These calculated values have been blurred a little, so none is exact

According to approximate HSE06, a single Ta atom replacing Zr in the first coordination shell of substitutional N on the O site in m-ZrO2 has a transition level for 0/-1 relative to the VBM of 4.81 eV.
According to approximate HSE06, a complex of Bi in place of one Si atom and an extra, interstitial Cl atom in diamond cubic Si (Fd-3m) has a binding energy, neutral complex from neutral partners of 0.65 eV.
According to approximate HSE06, the Ta_Hf-Y_Hf complex in monoclinic HfO2 has a defect-pair binding energy for Ta_Hf(-1) + Y_Hf(-1) → Ta_Hf–Y_Hf(-2) of -0.33 eV.
According to approximate HSE06, C at a Si site next to a Cu_i interstitial in α-quartz SiO2 (remark: C_Si–Cu_i can rearrange into a lower defect) has a complex binding energy with E_F at mid-gap of 0.25 eV.
At the approximate HSE06 level, O in place of one C atom paired with a V_Si vacancy in 4H-SiC (remark: v_Si can rearrange into a lower defect) shows a stabilization energy of the pair in O_C(+1) + v_Si(-1) → O_C–v_Si(0) of 4.84 eV.
At the approximate HSE06 level, a complex of aluminum in place of one germanium atom and substitutional sulfur on the germanium sublattice in diamond-cubic Ge shows a binding energy (positive if they attract) (between neutral defects) of 1.57 eV.
According to approximate HSE06, the P-on-Te substitution as a nearest neighbour of the P-on-Te substitution in zinc-blende CdTe (remark: the host may rearrange around P_Te(+1)) has a binding energy (positive if they attract) (P_Te(+1) + P_Te(+1) → P_Te–P_Te(+2)) of 1.06 eV.
At the approximate HSE06 level, a V_O vacancy beside a F atom occupying an O site in hexagonal La2O3 shows a ε(+3/+2) above the valence band maximum of 2.95 eV.
At the approximate HSE06 level, the nearest-neighbour pair of a single As atom replacing Ga and a single Si atom replacing Ga in cubic GaAs shows an energy of the +3/+2 transition below the conduction band bottom of 1.27 eV.
At the approximate HSE06 level, a V_Ge vacancy paired with a H_i interstitial in argutite (GeO2) (remark: the host may rearrange around v_Ge–H_i(+1); v_Ge–H_i can rearrange into a lower defect; v_Ge(0) can rearrange into a lower defect; the host may rearrange around v_Ge(0); v_Ge can rearrange into a lower defect) shows a binding energy of the complex formed via v_Ge(0) + H_i(+1) → v_Ge–H_i(+1) of 2.1 eV.
According to approximate HSE06, the +1 state of interstitial Cu in θ-Al2O3 has a migration energy (along [0 1 0]) of 0.28 eV.
At the approximate HSE06 level, a missing Al atom paired with a missing O atom in rhombohedral LaAlO3 shows a binding energy of the complex formed via v_Al(-3) + v_O(+2) → v_Al–v_O(-1) of 1.84 eV.
According to approximate r2SCAN, Co(Ir) diffusing via V(Ir) in Ir (Fm-3m) (fcc) has a diffusion barrier (in all three dimensions) of 2.47 eV.
According to approximate HSE06, the H_i-H_i pair in BN (F-43m) has a neutral binding energy of 3.74 eV.
According to approximate HSE06, the V_C defect with As at a site normally held by C as its nearest neighbour in C (Fd-3m) has a pair binding energy (As_C(+1) + v_C(0) → As_C–v_C(+1)) of 5.24 eV.
At the approximate HSE06 level, a complex of Mg substituting for In and Mo in place of one In atom in bixbyite In2O3 (Ia-3) shows a binding energy (positive if they attract) (between neutral defects) of 2.53 eV.